LaCoAl11 (space group C2/m, No. 12) by ML-r²SCAN → Poisson ratio 0.280
Y4NO3 (space group Cmmm) by ML-r²SCAN → Poisson ratio 0.248
MgFe2K3 (space group P4/mmm) by ML-r²SCAN → Poisson ratio 0.283
La6Cu10GeP (space group Imma) by ML-r²SCAN → Poisson ratio 0.350
ZrNi7Sb2Mo2P (space group P4/nmm, No. 129) by ML-r²SCAN → Poisson ratio 0.340
HfRu6In5 (space group Cmmm) by ML-r²SCAN → Poisson ratio 0.299
RhCr7 (space group Fm-3m, No. 225) by ML-r²SCAN → Poisson ratio 0.165
Ba3Ga2O5F2 (space group I4/mmm, No. 139) by ML-r²SCAN → Poisson ratio 0.306
LaAu3Zn5 (space group P63/mmc) by ML-r²SCAN → Poisson ratio 0.398
NbSnPt2 (space group P-62m) by ML-r²SCAN → Poisson ratio 0.390
Zn5RuPd4 (space group P4/mmm, No. 123) by ML-r²SCAN → Poisson ratio 0.344
Ta3ZnSn2C2 (space group I4/mmm, No. 139) by ML-r²SCAN → Poisson ratio 0.294
Zn4PdSc2 (space group R-3m, No. 166) by ML-r²SCAN → Poisson ratio 0.317
Ba2MnMg2O8(OH) (space group P21/m, No. 11) by ML-r2SCAN+U → Poisson ratio 0.304
Be2ZnP2 (space group P-4m2, No. 115) by ML-r²SCAN → Poisson ratio 0.234
Ba2LaF7 (space group P21/c, No. 14) by ML-r²SCAN → Poisson ratio 0.318
Ba2Pd4AlN3 (space group P-4m2, No. 115) by ML-r²SCAN → Poisson ratio 0.349
SrAu (space group C2, No. 5) by ML-r²SCAN → Poisson ratio 0.312
Cs6Fe2Cu3SnO7 (space group P-3m1, No. 164) by ML-r²SCAN → Poisson ratio 0.338
Y5Sb3S (space group P63/mcm, No. 193) by ML-r²SCAN → Poisson ratio 0.242
Sr4ScSe5 (space group Pca21) by ML-r2SCAN+rVV10 → Poisson ratio 0.245
K3WO(SH)S3 (space group Pmn21, No. 31) by ML-r2SCAN+rVV10 → Poisson ratio 0.261
Sr3MgCuRh (space group Cmmm, No. 65) by ML-r²SCAN → Poisson ratio 0.288
Zn3Ir2As4 (space group C2/m, No. 12) by ML-r²SCAN → Poisson ratio 0.334